Properties predicted by machine learning (not simulated directly).

With ML-r2SCAN+rVV10 with HSE06 band edges, we obtain for Pd(001) on CaO(110) (rock salt structure) an electron barrier of 2.76 eV.

With ML-r2SCAN+rVV10 with HSE06 band edges, we obtain for Mo(110) on WO3(001) (monoclinic tungsten trioxide structure) an electron barrier of 0.07 eV.

With ML-r2SCAN+rVV10 with HSE06 band edges, we obtain for an Ag(001) coating on LiNbO₃(112̄0) an electron barrier of 0.69 eV.

Calculations on a RuAl(110) coating on rutile-type GeO₂(100) with ML-r2SCAN+rVV10 with HSE06 band edges yield an electron barrier of 0.20 eV.

Calculations on Re(0001) on YOF(0001) (rhombohedral oxyfluoride structure) with ML-r2SCAN+rVV10 with HSE06 band edges yield an electron barrier of 2.97 eV.

With ML-r2SCAN+rVV10 with HSE06 band edges, we obtain for TiAl(101) on C(111) (diamond structure) an electron barrier of 3.94 eV.

Calculations on Co(0001) on NaTaO3(001) (orthorhombic perovskite structure) with ML-r2SCAN+rVV10 with HSE06 band edges yield an electron barrier of 0.28 eV.

Calculations on Ag(111) on MgF2(110) (rutile structure) with ML-r2SCAN+rVV10 with HSE06 band edges yield an electron barrier of 2.78 eV.

Calculations on an Os(0001) coating on NaTaO₃(010) with ML-r2SCAN+rVV10 with HSE06 band edges yield an electron barrier of 0.67 eV.

Calculations on Cu(111) on SrF2(111) (fluorite structure) with ML-r2SCAN+rVV10 with HSE06 band edges yield an electron barrier of 3.70 eV.

With ML-r2SCAN+rVV10 with HSE06 band edges, we obtain for Cu3Au(111) on SiC(11−20) (4H structure) an electron barrier of 1.62 eV.

Calculations on Tl(0001) on Zr-ended CaZrO3(010) (orthorhombic perovskite structure) with ML-r2SCAN+rVV10 with HSE06 band edges yield an electron barrier of 1.99 eV.